Approximate values: calculated results with some random noise added.

Question: For a substitutional aluminum impurity next to a hydrogen interstitial (Al_C–H_i) in cubic C (Fd-3m, No. 227), what is the pair binding energy for neutral defects (> 0 is attractive) in approximate HSE06 hybrid DFT? Answer: about 3.33 eV.
For the free energy change per solute atom on segregation from the bulk to grain boundaries of a solid solution of calcium in tantalum at a temperature of 900 K, approximate r2SCAN meta-GGA yields about -1.2 eV.
Note that the approximate r²SCAN+rVV10 W_sep for P4/mmm FeNi(100) on R-3m Y2C(0001) is about 3.73 J/m2.
As for a Mo0.5W0.5Se2/SnS2 van der Waals heterostructure, the electron barrier from SnS2 into Mo0.5W0.5Se2 with approximate r²SCAN+rVV10 with HSE06 band edges comes out at about 1.0 eV.
In the case of Be migration by the interstitial mechanism in HfSiO4 (I41/amd, zircon-type, charge +2), the migration energy along [0 0 1] from approximate r2SCAN meta-GGA is about 0.4 eV.
